Estimates from a network trained on simulations for known or invented materials

TlVTeO6 (P312); ML-r²SCAN; Tr(κ_L)/3 of the isotopically pure material at 300 K (BTE, r2SCAN functional) 1.96 W/(m K)
C5H4CaN2O5 (P21); ML-r2SCAN+rVV10 (remark: without LO-TO splitting); highest optical phonon frequency at Γ 3594 cm^-1
β-Ga0.75Al1.25O3/β-Ga2O3 heterojunction grown on β-Ga2O3(001); an ML model of a dielectric-dependent hybrid + spin-orbit coupling (remark: this method failed a lab check); barrier height for electrons going from β-Al1.25Ga0.75O3 to β-Ga2O3 -1.10 eV
CuZr4N3 (R-3m), neutral N monovacancy (VN), N-rich regime; ML-r²SCAN; E_f 3.64 eV